# Properties predicted by machine learning for materials that may not exist (not first-principles results)

Crystal; Method; Remark; Electron barrier [eV]
Li on c-BN(110); ML-r²SCAN with HSE06 band edges; this method failed a lab check; 1.91
Rh2P on SiGe(001); ML-r²SCAN with HSE06 band edges; this method failed a lab check; 0.65
Au3Cu on ZnO(000-1); ML-r²SCAN with HSE06 band edges; this method failed a lab check; 0.94
TiN on GaN(0001); ML-r²SCAN with HSE06 band edges; this method failed a lab check; 1.15
PtSi on ZnO(000-1); ML-r²SCAN with HSE06 band edges; this method failed a lab check; 0.26
LaSe on GaAs(100); ML-r²SCAN with HSE06 band edges; this method failed a lab check; 0.75
NbAu2 on CdSe(0001); ML-r²SCAN with HSE06 band edges; this method failed a lab check; -0.27
Ta2Si on AlGaAs2(110); ML-r²SCAN with HSE06 band edges; this method failed a lab check; 0.74
Ta3B4 on 4H-SiC(0001); ML-r²SCAN with HSE06 band edges; this method failed a lab check; 0.95
NbRh on InGaAs2(001); ML-r²SCAN with HSE06 band edges; this method failed a lab check; -0.05
Cu3Se2 on GaN(0001); ML-r²SCAN with HSE06 band edges; this method failed a lab check; 0.52
Ti5Te4 on Ga2AsSb(001); ML-r²SCAN with HSE06 band edges; this method failed a lab check; 0.21
TiB2 on c-BN(110); ML-r²SCAN with HSE06 band edges; this method failed a lab check; 3.24
TaB on Si(110); ML-r²SCAN with HSE06 band edges; this method failed a lab check; 0.48
CrB on CdTe(001); ML-r²SCAN with HSE06 band edges; this method failed a lab check; 0.38